Estimates for ideal, clean interfaces

Crystal & Method & Remark & Work of separation W_sep [J m-2] \\
\hline
Pm-3m ThTe(111)/P63/mmc C(0001) & ML-predicted r2SCAN+rVV10 & - & 1.1 \\
Pmmn Cu3Al(001) on R-3m RbSmO2(10-14) & ML-predicted r2SCAN+rVV10 & this method failed a lab check: work of separation & 1 \\
P4/mmm TiAl(101)/I41/amd ThSiO4(100) & ML-predicted r2SCAN+rVV10 & this method failed a lab check: work of separation & 1.3 \\
P6/mmm ZrB2(11-20)/P-3m1 HfTe2(0001) & ML-predicted r2SCAN+rVV10 & - & 1 \\